{"formula": "CaMgBr₄", "sg": "C2/m", "xc": "ML-r2SCAN+rVV10", "shear modulus of elasticity [GPa]": 10}